Within ML-r2SCAN shifted to the HSE06 gap, F6 Hg1 Ni1 Rb2 in I4/mmm is found to have a no(589 nm) of 1.63.
Within ML-r2SCAN+rVV10 shifted to the HSE06 gap, Ca1 Se3 Sr2 in P-3m1 is found to have a no(589 nm) of 2.30.